Surrogate-model predictions

{"compound": "YOF", "space_group": "R-3m", "system": "tantalum hopping via vacancies, rhombohedral, on Y's site, paired with a vacancy of Y, charge -1", "method": "ML-r2SCAN", "activation energy for migration [eV]": 3.48}
{"compound": "wurtzite BeO", "system": "nearest-neighbor pair of a Co interstitial and the Be vacancy", "method": "estimated HSE06", "remark": "shallow levels aren't counted", "transition level below conduction band (0/-1) [eV]": 4.18}
{"compound": "Ag", "space_group": "Fm-3m", "system": "migration of interstitial He, fcc", "method": "surrogate r2SCAN", "energy barrier for diffusion (excluding formation) [eV]": 0.11}
{"compound": "4H-SiC", "space_group": "P63mc", "system": "B substituting for Si next to a Sb_C substitution", "method": "ML-predicted HSE06", "binding energy (positive if they attract) (Fermi level at the valence band's top) [eV]": 2.38}
{"compound": "quartz-type GeO2", "system": "Ti substituting for Ge paired with an Y_Ge substitution", "method": "estimated HSE06", "binding energy of the +2 complex [eV]": 0.54}
{"compound": "InGaZnO4", "space_group": "P2/m", "system": "substitutional Mn on the Zn site in the first coordination shell of Ta at a site normally held by Zn, an ordered alloy", "method": "ML-estimated HSE06", "binding energy when E_F lies at the valence band's top [eV]": -1.21}
{"compound": "wurtzite GaN", "space_group": "P63mc", "system": "first-neighbour pair formed by Nb on the Ga sublattice and La substituting for Ga", "method": "ML-predicted HSE06", "remark": "shallow levels aren't counted", "transition level above valence band (+2/+1) [eV]": 2.14}
{"compound": "α-quartz SiO2", "system": "complex of an interstitial C atom and the Be_i defect at nearest-neighbour separation", "method": "ML-predicted HSE06", "remark": "shallow levels aren't counted", "-1/-2 charge-state transition energy above the VBM [eV]": 7.27}
{"compound": "zinc-blende GaP", "system": "interstitial N paired with Y on the Ga sublattice at nearest-neighbour distance", "method": "ML-estimated HSE06", "binding energy (positive if they attract) (Fermi level at the valence band's top) [eV]": 0.41}
{"compound": "orthorhombic Si2N2O", "system": "Cu on Si's site next to interstitial F", "method": "ML-predicted HSE06", "energy gain upon Cu_Si(-3) + F_i(-1) → Cu_Si–F_i(-4) [eV]": -1.06}
{"compound": "monoclinic HfO2", "space_group": "P21/c", "system": "extra F atom between lattice sites paired with a single Cu interstitial at nearest-neighbour distance", "method": "ML-estimated HSE06", "remark": "shallow levels aren't counted", "ε(+2/+1) − E_V [eV]": 0.99}
{"compound": "bulk 2H-WSe2", "system": "vacancy left by a missing Se atom immediately neighbouring Te occupying one Se site", "method": "ML-predicted HSE06", "binding energy (positive if they attract) (Te_Se(0) + v_Se(-1) → Te_Se–v_Se(-1)) [eV]": 0.22}
{"compound": "anatase TiO2", "system": "complex of a barium atom occupying a titanium site and gallium on the oxygen site", "method": "ML-estimated HSE06", "remark": "shallow levels aren't counted", "-1/-2 thermodynamic level below the CBM [eV]": 0.51}
{"compound": "SnO2", "space_group": "P42/mnm", "system": "interstitial Bi atoms carrying total charge +3, rutile", "method": "estimated r2SCAN", "rate-limiting migration barrier [eV]": 1.53}
{"compound": "Al2O3", "space_group": "C2/m", "system": "I_O + V_O complex with charge +1, θ-phase", "method": "ML-r2SCAN", "long-range migration barrier [eV]": 4.28}
{"compound": "Hf0.5Zr0.5O2 in hafnia's polar orthorhombic form, with Hf and Zr in alternate (001) planes", "system": "Ge at a Hf site next to W replacing a Zr atom", "method": "estimated HSE06", "defect-pair binding energy for Ge_Hf(0) + W_Zr(+1) → Ge_Hf–W_Zr(+1) [eV]": 0.28}
{"compound": "wurtzite AlN", "system": "Ge_Al-Ni_i pair", "method": "ML-predicted HSE06", "binding energy (positive if they attract) (Ge_Al(+1) + Ni_i(+1) → Ge_Al–Ni_i(+2)) [eV]": -0.63}
{"compound": "monoclinic Ga2O3", "system": "complex of substitutional K on the Ga sublattice and substitutional Zr on the Ga sublattice", "method": "ML-predicted HSE06", "binding energy associated with K_Ga(+1) + Zr_Ga(+1) → K_Ga–Zr_Ga(+2) [eV]": -0.02}
{"compound": "rhombohedral LaAlO3", "space_group": "R-3c", "system": "1NN complex of the K_Al substitutional defect with Zr occupying one La site", "method": "estimated HSE06", "binding energy (Fermi level at mid-gap) [eV]": 0.91}
{"compound": "β-Si3N4", "system": "Al-on-Si substitution in the first coordination shell of Sn on the Si sublattice", "method": "surrogate HSE06", "remark": "shallow levels aren't counted", "0/-1 level below the conduction band minimum [eV]": 5.1}
{"compound": "monoclinic ZrO2", "system": "Sb_Zr-Y_Zr complex", "method": "ML-predicted HSE06", "remark": "shallow levels aren't counted", "energy of the 0/-2 transition above the valence band top [eV]": 3.76}
{"compound": "SnO", "system": "interstitially diffusing Co, q = +2, tetragonal", "method": "ML-HSE06", "migration barrier [eV]": 0.66}
{"compound": "zinc-blende AlAs", "system": "1NN complex of the Cl_i defect with an interstitial Cl atom", "method": "ML-HSE06", "charge-neutral pair binding energy [eV]": 1.55}
{"compound": "rock-salt MgO", "system": "interstitial F atom with C at an interstitial site as its nearest neighbour", "method": "ML-HSE06", "remark": "shallow levels aren't counted", "transition level above valence band (0/-1) [eV]": 3.86}
{"compound": "Si", "space_group": "Fd-3m", "system": "Ru migration by the interstitial mechanism, diamond-cubic, charge +1", "method": "ML-r2SCAN", "diffusion barrier [eV]": 1.11}
{"compound": "hafnon, HfSiO4", "system": "substitutional Ga on the Hf site immediately neighbouring substitutional Sn on the Si site", "method": "estimated HSE06", "reaction energy gain for Ga_Hf(-1) + Sn_Si(0) → Ga_Hf–Sn_Si(-1) [eV]": 0.37}
{"compound": "LiTaO3", "space_group": "R3c", "system": "Co migration by the interstitial mechanism, rhombohedral, charge +1", "method": "ML-estimated r2SCAN", "energy barrier for diffusion (excluding formation) [eV]": 1.18}
{"compound": "cubic diamond (C)", "system": "complex of beryllium at a carbon site and substitutional antimony on the carbon sublattice", "method": "ML-estimated HSE06", "pair binding energy at total charge 0 [eV]": 2.85}
{"compound": "A-La2O3", "system": "complex of a boron atom occupying a lanthanum site and an extra, interstitial hydrogen atom", "method": "ML-HSE06", "remark": "shallow levels aren't counted", "thermodynamic -1/-3 level above the valence band [eV]": 4.82}
{"compound": "zinc-blende ZnS", "system": "Ge atom at an interstitial site with charge +2", "method": "ML-predicted HSE06", "activation energy for migration [eV]": 1.05}
{"compound": "cubic CaF2", "system": "Nb atom occupying a Ca site paired with a Cl interstitial", "method": "ML-estimated HSE06", "complex binding energy with E_F at the conduction band's bottom [eV]": 0.14}
{"compound": "InP", "space_group": "F-43m", "system": "+1 state of Cl_P + V_P complex, zinc-blende", "method": "surrogate HSE06", "migration barrier [eV]": 2.29}